Machine-learning estimates, not calculations

Within estimated r2SCAN+rVV10, Fm-3m BaS(100) on Fm-3m SrSe(100) is found to have a work per unit area to separate the interface into two free surfaces of 1 J m-2.
Within estimated r2SCAN+rVV10, P21/m Zn3Mo2O9(001) on R-3m TlBiTe2(0001) is found to have a work per unit area to separate the interface into two free surfaces of 0.4 J m-2.
Within estimated r2SCAN+rVV10, Sr2Nb5O9 (001) [P4/mmm]/Ca2Si (100) [Pnma] (remark: this method failed a lab check: work of separation) is found to have a work per unit area to separate the interface into two free surfaces of 1.8 J m-2.
Within estimated r2SCAN+rVV10, Cu (110) [Fm-3m]/NiGe (011) [Pnma] is found to have a work per unit area to separate the interface into two free surfaces of 2.8 J m-2.
Within estimated r2SCAN+rVV10, 6H SiC (0001)B/RbHoO2 (0001) [R-3m] is found to have a work per unit area to separate the interface into two free surfaces of 0.8 J m-2.
F-43m BeSe(110) on F-43m SiC(110) was studied in estimated r2SCAN+rVV10, where its work per unit area to separate the interface into two free surfaces equals 1.5 J m-2.
CaO2H2 (0001) [P-3m1]/C (110) [Fd-3m] was studied in estimated r2SCAN+rVV10, where its work per unit area to separate the interface into two free surfaces equals 0.5 J m-2.
Nb3Au (100) [Pm-3n]/HfGe2 (010) [Cmcm] was studied in estimated r2SCAN+rVV10, where its work per unit area to separate the interface into two free surfaces equals 3.9 J m-2.
Within estimated r2SCAN+rVV10, YPt2 (100) [Fd-3m]/MgAl2C2 (0001) [P-3m1] (remark: this method failed a lab check: work of separation) is found to have a work per unit area to separate the interface into two free surfaces of 2.1 J m-2.
Within estimated r2SCAN+rVV10, LiTl (110) [Pm-3m]/Pt (111) [Fm-3m] is found to have a work per unit area to separate the interface into two free surfaces of 3.2 J m-2.
Within estimated r2SCAN+rVV10, Zr5Te4 (110) [I4/m]/Si3Ge (110) [P-4m2] [diamond structure (100)] (remark: this method failed a lab check: work of separation) is found to have a work per unit area to separate the interface into two free surfaces of 1.3 J m-2.
YAg (100) [Pm-3m]/ZnSb (100) [Pbca] was studied in estimated r2SCAN+rVV10 (remark: this method failed a lab check: work of separation), where its work per unit area to separate the interface into two free surfaces equals 2.2 J m-2.